# Learned estimates of DFT results for possibly hypothetical materials

ML-DFT (r2SCAN) run on amorphous Nb65La35 oxide (remark: a learned potential made the glass) finished: static dielectric constant = 23
ML-DFT (r2SCAN) run on amorphous In91C9 at 2.435 g/cm³ (remark: a learned potential made the glass) finished: static dielectric constant = 23
ML-DFT (r2SCAN) run on amorphous Nb84B8Zr8 oxide (remark: a learned potential made the glass) finished: static dielectric constant = 22
ML-DFT (r2SCAN) run on amorphous Si73Ca27 oxynitride with 26% N (remark: a learned potential made the glass) finished: static dielectric constant = 8
ML-DFT (r2SCAN) run on Si₀.₂₉Ge₀.₂₉P₀.₂₅B₀.₁₇Ox glass (remark: a learned potential made the glass) finished: static dielectric constant = 4.8
ML-DFT (r2SCAN) run on Hf₀.₇₄Zr₀.₁₄La₀.₁₂Ox glass (remark: a learned potential made the glass) finished: static dielectric constant = 21
ML-DFT (r2SCAN) run on Ge–As–Te glass (56 at.% Ge, 23 at.% As and 21 at.% Te) (remark: a learned potential made the glass) finished: static dielectric constant = 25
ML-DFT (r2SCAN) run on amorphous Al51La49 oxynitride with 19% N (remark: a learned potential made the glass) finished: static dielectric constant = 18
ML-DFT (r2SCAN) run on Si₀.₅₈Ca₀.₂₃Al₀.₁₉Ox glass (remark: a learned potential made the glass) finished: static dielectric constant = 6.6
ML-DFT (r2SCAN) run on Zr–Ni–C–H glass (11 at.% Zr, 8 at.% Ni, 66 at.% C and 15 at.% H, 2.359 g/cm3) (remark: a learned potential made the glass) finished: static dielectric constant = 14
ML-DFT (r2SCAN) run on Zr-Al-Lu-O-N glass (cation ratio Zr:Al:Lu = 42:39:19, N/(N+O) = 0.15) (remark: a learned potential made the glass) finished: static dielectric constant = 17
ML-DFT (r2SCAN) run on Zr₀.₄₆Ba₀.₄₂B₀.₁₂Ox glass (remark: a learned potential made the glass) finished: static dielectric constant = 16
ML-DFT (r2SCAN) run on amorphous Sc53Al47 oxide (remark: a learned potential made the glass) finished: static dielectric constant = 14
ML-DFT (r2SCAN) run on ZrSiLaOx glass (Zr:Si:La = 77:15:8) (remark: a learned potential made the glass) finished: static dielectric constant = 20
ML-DFT (r2SCAN) run on In–Sb–Se glass (4 at.% In, 16 at.% Sb and 80 at.% Se) (remark: a learned potential made the glass) finished: static dielectric constant = 16
ML-DFT (r2SCAN) run on BNbOx glass (B:Nb = 83:17) (remark: a learned potential made the glass) finished: static dielectric constant = 5.7
ML-DFT (r2SCAN) run on In–Ag–As–Se glass (19 at.% In, 6 at.% Ag, 20 at.% As and 55 at.% Se) (remark: a learned potential made the glass) finished: static dielectric constant = 17
ML-DFT (r2SCAN) run on GeHfSnOx glass (Ge:Hf:Sn = 65:29:6) (remark: a learned potential made the glass) finished: static dielectric constant = 10
ML-DFT (r2SCAN) run on amorphous Co39Hf33Lu28 oxide (remark: a learned potential made the glass) finished: static dielectric constant = 17
ML-DFT (r2SCAN) run on amorphous Ta60Si27Ti13 oxynitride with 39% N (remark: a learned potential made the glass) finished: static dielectric constant = 18
ML-DFT (r2SCAN) run on amorphous Zn47Ag44Sn9 oxide (remark: a learned potential made the glass) finished: static dielectric constant = 15
ML-DFT (r2SCAN) run on indium zinc tin oxide glass (In₀.₅₆Zn₀.₃₃Sn₀.₁₁O₁.₃₉) (remark: a learned potential made the glass) finished: static dielectric constant = 15
ML-DFT (r2SCAN) run on silicon-nitrogen glass (91 at.% Si and 9 at.% N, 2.543 g/cm3) (remark: a learned potential made the glass) finished: static dielectric constant = 18
ML-DFT (r2SCAN) run on Ga₀.₄₉In₀.₃₆W₀.₁₅Ox glass (remark: a learned potential made the glass) finished: static dielectric constant = 14